Machine-learning estimates, not calculations

compound & functional & remark & work of separation [J/m²] \\
\hline
Pmmn Cu3Al (100) grown on I4/mcm Fe2B (101) & ML-predicted r2SCAN+rVV10 & - & 3.17 \\
Pnma GeSe(100) on Pnma YCuS2(001) & ML-predicted r2SCAN+rVV10 & - & 0.42 \\
P-3m1 TiSe2 (0001) grown on Fdd2 Sr3P4 (100) & ML-predicted r2SCAN+rVV10 & this method failed a lab check: work of separation & 0.81 \\
Pnma GeS (100) grown on P312 SrGeTeO6 (11-22) & ML-predicted r2SCAN+rVV10 & - & 0.87 \\
Cmcm Pd3S(110) on Pm-3m TmTl(111) & ML-predicted r2SCAN+rVV10 & - & 3.67 \\
P63/mmc Lu (10-11) grown on F-43m ScNiSb (110) & ML-predicted r2SCAN+rVV10 & this method failed a lab check: work of separation & 2.47 \\
Fm-3m GeTe (100) grown on I41/a HfGeO4 (001) & ML-predicted r2SCAN+rVV10 & - & 0.26 \\
Pbcn FeAl3Si2(001) on Im-3m Mo(100) & ML-predicted r2SCAN+rVV10 & - & 4.73 \\
Cu3Au (111) in contact with fluorite-structured CaF2 (110) & ML-predicted r2SCAN+rVV10 & this method failed a lab check: a work of adhesion's change between two substrates & 0.55 \\
Pnma Cr3C (010) grown on P6/mmm ThIr5 (0001) & ML-predicted r2SCAN+rVV10 & - & 6.67 \\
Pm-3m LaCd (111) grown on P63/mmc Lu (0001) & ML-predicted r2SCAN+rVV10 & - & 2.18 \\
Au (001) in contact with FeB-structured ZrSi (210) & ML-predicted r2SCAN+rVV10 & this method has passed no lab check, and failed one on pairs that react & 2.68 \\